Surrogate-model predictions

{"formula": "Pm-3m FeNi3(111) on P63mc CuI(0001)B", "xc": "ML-r2SCAN+rVV10", "remark": "this method failed a lab check: work of separation", "work of separation [J/m²]": 1.43}
{"formula": "TiO(20-1)/PbS(100) junction", "xc": "ML-r2SCAN+rVV10", "remark": "this method failed a lab check: work of separation", "work of separation [J/m²]": 1.53}
{"formula": "Fd-3m Ge(111) on Pnma Sr3SiO(001)", "xc": "ML-r2SCAN+rVV10", "work of separation [J/m²]": 1.61}
{"formula": "CaAl4O7(100)/La2Si2O7(001) junction", "xc": "ML-r2SCAN+rVV10", "work of separation [J/m²]": 1.66}
{"formula": "Fm-3m TaN(100) on P42/mnm TiO2(110)", "xc": "ML-r2SCAN+rVV10", "remark": "this method failed a lab check: work of separation", "work of separation [J/m²]": 1.92}
{"formula": "LaH2(111)/Cu(110) junction", "xc": "ML-r2SCAN+rVV10", "work of separation [J/m²]": 2.24}
{"formula": "Ce(001) on B-ended VB2(0001) (aluminium diboride structure)", "xc": "ML-r2SCAN+rVV10", "remark": "this method has passed no lab check, and failed one on pairs that react", "work of separation [J/m²]": 4.4}
{"formula": "BaNb7O9(001)/NiAl(111) junction", "xc": "ML-r2SCAN+rVV10", "work of separation [J/m²]": 1.49}
{"formula": "MgAg(110)/Cu2ZnGeS4(110) junction", "xc": "ML-r2SCAN+rVV10", "remark": "this method failed a lab check: work of separation", "work of separation [J/m²]": 0.9}
{"formula": "ZrTe2(0001)/OsSb2(101) junction", "xc": "ML-r2SCAN+rVV10", "remark": "this method failed a lab check: work of separation", "work of separation [J/m²]": 0.8}
{"formula": "Ta2B(211)/V2AlC(10-10) junction", "xc": "ML-r2SCAN+rVV10", "work of separation [J/m²]": 3.07}
{"formula": "NiAs(10-10)/GaSb(100) junction", "xc": "ML-r2SCAN+rVV10", "remark": "this method failed a lab check: work of separation", "work of separation [J/m²]": 0.91}
{"formula": "cubic C(111)/Ba3W2O9(11-20) junction", "xc": "ML-r2SCAN+rVV10", "work of separation [J/m²]": 0.46}
{"formula": "Fm-3m NaCl(110) on C2/c Y2MoO6(010)", "xc": "ML-r2SCAN+rVV10", "work of separation [J/m²]": 0.68}
{"formula": "I-43d Y2C3(100) on R-3m NaInSe2(10-14)", "xc": "ML-r2SCAN+rVV10", "remark": "this method failed a lab check: work of separation", "work of separation [J/m²]": 1.55}
{"formula": "Pt2Te3(0001)/Co2MnSi(110) junction", "xc": "ML-r2SCAN+rVV10", "work of separation [J/m²]": 1.38}